Estimated by a model fitted to DFT

Calculations on interstitial Cr beside B at a C site in 3C-SiC with surrogate HSE06 yield a neutral-state association energy of 2.58 eV.
With ML-predicted HSE06, we obtain for O at an interstitial site and substitutional Re on the Hf site side by side in monoclinic HfO2 in P21/c a binding energy with the Fermi level at mid-gap of 1.05 eV.
With surrogate HSE06, we obtain for a complex of interstitial Fe and interstitial O in α-Al2O3 an equilibrium binding energy at the conduction band's bottom of 0.59 eV.